Estimates for ideal, clean interfaces

With ML-r2SCAN+rVV10, we obtain for the monoclinic PbTi₃O₇(101)/c-BN(110) interface a work of separation (WoS) of 0.9 J/m².
Calculations on the orthorhombic Rh₂O₃(100)/orthorhombic Sr₂Si(001) interface with ML-r2SCAN+rVV10 yield a work of separation (WoS) of 2.6 J/m².
With ML-r2SCAN+rVV10, we obtain for the cubic Ca(110)/hexagonal LiO(112̄0) interface (remark: this method failed a lab check: work of separation) a work of separation (WoS) of 3.8 J/m².
With ML-r2SCAN+rVV10, we obtain for the hexagonal Ta₃AlC₂(0001)/orthorhombic OsP₂(010) interface (remark: this method failed a lab check: work of separation) a work of separation (WoS) of 5.6 J/m².
With ML-r2SCAN+rVV10, we obtain for Fm-3m Na2Se(111) on P-3m1 MgO2H2(0001) a work of separation (WoS) of 0.4 J/m².
Calculations on the fcc Pb(100)/α-Pt₂Si(101) interface with ML-r2SCAN+rVV10 yield a work of separation (WoS) of 1.9 J/m².
With ML-r2SCAN+rVV10, we obtain for the TaN-terminated Ta₂N(101̄1)–Cu(001) interface (remark: this method has passed no lab check, and failed one on pairs that react) an interfacial cleavage energy of 2.7 J/m².
With ML-r2SCAN+rVV10, we obtain for the tetragonal W₅Si₃(110)/hexagonal Sr(101̄1) interface a work of separation (WoS) of 2.2 J/m².
With ML-r2SCAN+rVV10, we obtain for the orthorhombic YCuS₂(100)/hexagonal InN(112̄0) interface a work of separation (WoS) of 1 J/m².
With ML-r2SCAN+rVV10, we obtain for the trigonal Ti₆O(0001)/cubic YPd₃(111) interface a work of separation (WoS) of 4.2 J/m².
With ML-r2SCAN+rVV10, we obtain for the cubic Nb₃Pt(100)/hexagonal YB₂(101̄1) interface a work of separation (WoS) of 3.6 J/m².
Calculations on the δ-Ni₂Si(100)/pyrochlore Bi₂Ru₂O₇(100) interface with ML-r2SCAN+rVV10 yield a work of separation (WoS) of 2.2 J/m².
With ML-r2SCAN+rVV10, we obtain for the tetragonal TiAl₃(112)/rhombohedral NaBiO₃(0001) interface (remark: this method failed a lab check: work of separation) a work of separation (WoS) of 6.2 J/m².
With ML-r2SCAN+rVV10, we obtain for the α-Ti₃SiC₂(0001)/tetragonal La₂O₂Te(103) interface (remark: this method failed a lab check: work of separation) a work of separation (WoS) of 2 J/m².
With ML-r2SCAN+rVV10, we obtain for P4/mmm MnGa(001) on Fm-3m MgO(100) (remark: this method failed a lab check: work of separation) a work of separation (WoS) of 0.9 J/m².
With ML-r2SCAN+rVV10, we obtain for P4/mmm NbIr(101) on Pnma LaInO3(110) (remark: this method failed a lab check: work of separation) a work of separation (WoS) of 2.8 J/m².